Neural-network predictions for real and hypothetical materials (not calculations).

Calculations on P incorporated on the S sublattice in rhombohedral LuLiS2 (R-3m) with ML-r2SCAN+rVV10, against HSE06's band edges yield an ionization energy of the deepest defect level, measured from the nearer band edge of 1.07 eV. With ML-r2SCAN, against HSE06's band edges, we obtain for Co in an interstitial position in orthorhombic bismuth niobate (BiNbO4) (Pnna) an ionization energy of the deepest defect level, measured from the nearer band edge of 2.02 eV. With ML-r2SCAN+rVV10, against HSE06's band edges, we obtain for Al in an interstitial position in monoclinic pentasulfur hexanitride (N6S5) (C2/c) an ionization energy of the deepest defect level, measured from the nearer band edge of 1.48 eV. With ML-r2SCAN+rVV10, against HSE06's band edges, we obtain for Sb incorporated on the Te sublattice in orthorhombic Ge4TeSe3 (Pmn21) an ionization energy of the deepest defect level, measured from the nearer band edge of 0.114 eV.